Learned estimates of DFT results for real and hypothetical materials (not calculations).

ML-DD-RSH-CAM gives Nb on Zr's site in BaZrO3 in Pm-3m (remark: further charges may be stable) an E(0/-1) - E_VBM of 5.02 eV.
ML-DFT (r2SCAN) predicts that a (1-21) slab of SrAl8Ge2WO20 in P-1 has an ionisation energy of 6.86 eV.
ML-HSE06 + SOC predicts that the AlAsSb (Sb fraction 0.625)/GaAsSb (Sb fraction 0.875) heterojunction, coherently strained to (001)-oriented In0.625Al0.375As (remark: this method failed a lab check) has a band offset CBM(second layer) − CBM(first layer) of -0.16 eV.
an ML model of a dielectric-dependent hybrid + SOC gives the SrZrO3/Ca0.5Pb0.5ZrO3 heterojunction, coherently strained to (001)-oriented LaScO3 (remark: this method failed a lab check) a band offset CBM(second layer) − CBM(first layer) of -0.05 eV.
ML-r2SCAN+rVV10 gives the (011) surface of SrLu2S4 in Pnma an ionisation energy of 5.86 eV.
ML-DFT (r2SCAN) gives a NiSb contact on Cd2SeTe(110) an interfacial energy γ of 0.77 J m-2.
ML-HSE06 + SOC predicts that the In0.375Ga0.625As0.8125Sb0.1875/AlGaSb (Al fraction 0.9375) heterojunction, coherently strained to (001)-oriented GaAs (remark: this method failed a lab check) has a band offset CBM(second layer) − CBM(first layer) of 0.27 eV.
ML-DFT (r2SCAN) gives Pt2ZnSrO6 in C2/c (remark: without LO-TO splitting) an ω_max(Γ) of 675 cm⁻¹.
ML-DFT (r2SCAN) predicts that MgPaSi2 in I41/amd has an intrinsic resistivity at 300 K of 42.2 μΩ-cm.
ML-DFT (r2SCAN) predicts that Cu3InThSrGe4 in Pm has a predicted band gap Eg of 0.00 eV.
ML-DFT (r2SCAN) predicts that Nb2Sr2O7 in P-1 has an ε_inf of 3.34.
ML-DFT (r2SCAN) gives amorphous InSnHfOx (In:Sn:Hf = 45:34:21) (remark: a learned potential made the glass) an ε(0) of 16.3.
ML-DFT (r2SCAN) gives amorphous Co–Ni–B (36 at.% Co, 27 at.% Ni and 37 at.% B) (remark: a learned potential made the glass) a ΔE_form of -0.06 eV/atom.
an ML model of the study of adsorption in HSE06 (starting from r2SCAN's structures) gives a (001) slab of beta-Mo2N an adsorption energy E_ads of H at the HSE06 level of -0.44 eV.
ML-DFT (r2SCAN) gives InV2Ti in P4/mmm a heat of formation of -0.12 eV/atom.
ML-DFT (r2SCAN) gives the (010) surface of FeGa3O6 in P-1 an ionisation energy of 6.53 eV.
ML-r2SCAN with HSE06's shift gives amorphous GeTiGaSiOx (Ge:Ti:Ga:Si = 30:24:24:22) (remark: a learned potential made the glass; this method failed a lab check) a predicted optical band gap (Tauc) of 4.61 eV.
ML-r2SCAN+rVV10 with HSE06 band edges predicts that Nb(110) deposited on CaMoO4(001) has an electron injection barrier of 0.56 eV.
ML-hybrid DFT (HSE06) gives Rb2Ag2SbIrS6 in P-1 a predicted band gap Eg of 1.92 eV.
ML-r2SCAN+rVV10 gives VLiRb2Te4 in Fddd a predicted band gap Eg of 0.82 eV.
ML-r2SCAN+rVV10 gives Tl(0001) deposited on corundum-structured In2O3(11−20) (remark: this method failed a lab check) a work of separation W_sep of 0.88 J m-2.
ML-DFT (r2SCAN) predicts that ScLu2SiC in Cmcm has an intrinsic resistivity at 300 K of 53 μΩ-cm.
ML-DFT (r2SCAN) predicts that a TaSi2 contact on c-BN(110) has an interfacial energy γ of 4.03 J m-2.
ML-r2SCAN+rVV10 gives amorphous N76Si24 oxynitride with 34% N (remark: a learned potential made the glass) a modulus of elasticity of 46.5 GPa.